These calculated values have been blurred a little, so none is exact

| Compound | Space group | Case | Theory | Remark | Result |
|---|---|---|---|---|---|
| ordered Hf0.5Zr0.5O2 | #7 | complex of a F-for-O substitution and an O vacancy, long-range-ordered alloy | approximate HSE | - | binding energy (positive if they attract) (F_O(+1) + v_O(-1) → F_O–v_O(0)) 0.16 eV |
| alpha-quartz silicon(IV) oxide | #154 | complex of a Hf-for-Si substitution and an interstitial Cu atom | approximate HSE | the host may rearrange around Hf_Si–Cu_i(-1); the host may rearrange around Cu_i(-1) | binding energy (positive if they attract) (Hf_Si(0) + Cu_i(-1) → Hf_Si–Cu_i(-1)) 1.13 eV |
| bixbyite diindium trioxide | - | complex of a Hf-for-In substitution and a Zn-for-In substitution | approximate HSE | - | binding energy (positive if they attract) (between neutral defects) 2.51 eV |
| hafnium(IV) oxide | #29 | complex of a La-for-Hf substitution and a Mg-for-Hf substitution | approximate HSE | the host may rearrange around La_Hf–Mg_Hf(+2); the host may rearrange around La_Hf(+1); the host may rearrange around Mg_Hf(+1) | binding energy (positive if they attract) (La_Hf(+1) + Mg_Hf(+1) → La_Hf–Mg_Hf(+2)) 1.05 eV |
| monoclinic ZrO2 | P21/c | Ge on Zr's site next to N on O's site | approximate HSE | - | binding energy (positive if they attract) (Fermi level at mid-gap) 0.62 eV |
| α-aluminum(III) oxide | #167 | complex of a Ge-for-Al substitution and a N-for-O substitution | approximate HSE | - | binding energy (positive if they attract) (Ge_Al(+1) + N_O(+1) → Ge_Al–N_O(+2)) -0.58 eV |
| 4H-carborundum | - | complex of a F-for-C substitution and an interstitial F atom | approximate HSE | - | binding energy (positive if they attract) (Fermi level at mid-gap) 4.15 eV |
| β-gallium sesquioxide | - | complex of a N-for-O substitution and a Zn-for-Ga substitution | approximate HSE | the host may rearrange around N_O–Zn_Ga(+4) | binding energy (positive if they attract) (N_O(+4) + Zn_Ga(0) → N_O–Zn_Ga(+4)) 1.23 eV |
| aluminium nitride | - | complex of a Si-for-Al substitution and a N interstitial | approximate HSE | - | binding energy (positive if they attract) (Fermi level at the valence band's top) -1.47 eV |
| elemental silicon | - | complex of substitutional Se and an interstitial N atom | approximate HSE | - | binding energy (positive if they attract) (between neutral defects) 1.87 eV |
| zinc monoxide | - | complex of a N-for-O substitution and a Zn interstitial | approximate HSE | - | binding energy (positive if they attract) (N_O(0) + Zn_i(+2) → N_O–Zn_i(+2)) 0.01 eV |
| zincblende Si0.5Ge0.5 | #216 | complex of a Ga-for-Si substitution and an interstitial H atom, long-range-ordered alloy | approximate HSE | - | binding energy (positive if they attract) (Fermi level at the conduction band's bottom) -0.34 eV |
| 2H-moly disulfide | - | complex of a Cl-for-S substitution and a W-for-Mo substitution | approximate HSE | - | binding energy (positive if they attract) (Cl_S(+1) + W_Mo(0) → Cl_S–W_Mo(+1)) 0.03 eV |
| zinc-blende InP | F-43m | S on P's site next to a vacancy of In | approximate HSE | S_P–v_In can rearrange into a lower defect; v_In can rearrange into a lower defect | binding energy (positive if they attract) (S_P(+1) + v_In(-3) → S_P–v_In(-2)) 1.44 eV |
| h-boron nitride | - | complex of a Mg-for-B substitution and a N vacancy | approximate HSE | - | binding energy (positive if they attract) (Mg_B(-1) + v_N(0) → Mg_B–v_N(-1)) 3.73 eV |
| indium gallium zinc oxide | #10 | complex of antisite Ga on the Zn sublattice and an O interstitial, long-range-ordered alloy | approximate HSE | - | binding energy (positive if they attract) (Fermi level at the valence band's top) -0.66 eV |
| magnesium monoxide | - | complex of a Ga-for-Mg substitution and a Li-for-Mg substitution | approximate HSE | - | binding energy (positive if they attract) (Ga_Mg(+1) + Li_Mg(0) → Ga_Mg–Li_Mg(+1)) -0.15 eV |
| gallium mononitride | - | complex of a Zn-for-Ga substitution and an interstitial H atom | approximate HSE | - | binding energy (positive if they attract) (Zn_Ga(-1) + H_i(+1) → Zn_Ga–H_i(0)) 1.04 eV |
| beta-trisilicon tetranitride | - | complex of antisite Si on the N sublattice and a Ti-for-Si substitution | approximate HSE | - | binding energy (positive if they attract) (Fermi level at mid-gap) 1.05 eV |
| C-type yttrium sesquioxide | - | complex of a Ge-for-Y substitution and an Y vacancy | approximate HSE | Ge_Y–v_Y(-4) may not be converged | binding energy (positive if they attract) (Ge_Y(-1) + v_Y(-3) → Ge_Y–v_Y(-4)) -0.55 eV |